Surrogate-model predictions

| compound | theory | remark | work of separation [J/m^2] |
|---|---|---|---|
| Co2MnGa(110) [Fm-3m]/Bi2MgO6(110) [P42/mnm] stack | ML-r2SCAN+rVV10 | this method failed a lab check: work of separation | 4.3 |